Estimated by a model fitted to DFT

| Formula | Space group | Case | Method | Migration barrier [eV] |
|---|---|---|---|---|
| 4H-SiC | #186 | diffusion of C-site Ta via C vacancies, doubly negative | ML-predicted hybrid DFT (HSE06) | 4.04 |